According to ML-r2SCAN meta-GGA, scheelite-type lithium samarium molybdate (I-4) (temperature: 300) has a κL (avg., isotopically pure, 300 K, r2SCAN-BTE) of 2.76 W/(m K).

At the ML-r²SCAN+rVV10 level, the NdHg(100)/PbS(100) interface (remark: this method failed a lab check) shows an interface separation energy of 2.17 J/m².

According to ML-DD-RSH-CAM with spin-orbit coupling, KCs2Sb (Fm-3m) has an estimated electronic band gap of 1.80 eV.

At the ML-r2SCAN meta-GGA level, the (100) surface plane of SnO(WO4) (Pnna) shows an ionization energy of 8.13 eV.

At the ML-r²SCAN+rVV10 level, amorphous SiO2-ZnO-WO3-Ga2O3 (34.5 mol% ZnO, 16.2 mol% WO3 and 1.5 mol% Ga2O3, balance SiO2) (remark: a learned potential made the glass) shows a mass density of 4.00 g/cm^3.

At the ML-r2SCAN meta-GGA level, the yttrium aluminum palladium oxide Y4Al2Pd6O15 (C2/c) shows an enthalpy of formation of -2.31 eV atom⁻¹.

At the ML-r²SCAN with HSE06's shift level, amorphous Nb69Sn26Ge5 (remark: a learned potential made the glass; this method failed a lab check) shows an estimated Tauc-plot optical bandgap of 2.56 eV.

According to ML-r2SCAN meta-GGA, ordered PtGe0.5Si0.5 (P2) has an ωp of 3.43 eV.

According to ML-r²SCAN+U, VGaTeO6 (C2/c) (at 300 kelvin) has an isotopically pure lattice thermal conductivity of 5.9 W/(m K).

At the ML-r²SCAN+rVV10 level, amorphous Bi2O3-MgO-B2O3 (43.8 mol% MgO and 3.9 mol% B2O3, balance Bi2O3) (remark: a learned potential made the glass) shows an E of 51.8 GPa.

According to ML-r2SCAN meta-GGA, Pd on amorphous HfO2 with 4.5 O/nm² between them (remark: a learned potential made the glass; this method failed a lab check) has an effective work function of 5.94 eV.

According to ML-r²SCAN+rVV10 with HSE06 band edges, monolayer Bi2Se3 on Zn(0001) (remark: this method failed a lab check) has a barrier height ΦBn of -0.78 eV.